ML estimates for real and hypothetical materials (not calculations)

ML-HSE06 predicts that a sulfur vacancy (V_S) in holmium beryllium mercury sulfide HoBeHg4S7 (space group P21212) (remark: further charges may be stable; 4f levels left out) has a (1+/0) thermodynamic transition level above the valence band edge of 0.7 eV.

ML-r²SCAN gives BaMg2Ag2Sn2 (space group P2/m) a K0 of 48 GPa.

ML-r2SCAN+rVV10 predicts that a-Hf0.63Sc0.37O1.815 (remark: a learned potential made the glass) has a mass per unit volume of 7.7 g/cm3.

ML-r2SCAN+rVV10 gives the orthorhombic RuP2(010)/rhombohedral GeTe(11-20) interface (remark: this method failed a lab check) a work of interfacial separation of 1.2 J m⁻².

ML-r²SCAN gives the (110) surface plane of Ga2Mo3O12 (gallium(III) molybdate) (space group C2/c) a surface energy of 0.4 J m⁻².

ML-r²SCAN gives the rubidium lithium lead oxide Rb2Li14Pb3O14 (space group Immm) a hole mass of 4 m0.

ML-r²SCAN gives the (311) surface plane of HfNb2Re intermetallic (space group Fm-3m) an E_vac − EF of 3.7 eV.

ML-r2SCAN+rVV10 gives the TiO2(100) (P42/mnm)/rutile CoF2(100) interface (remark: this method failed a lab check) a work of interfacial separation of 2.1 J m⁻².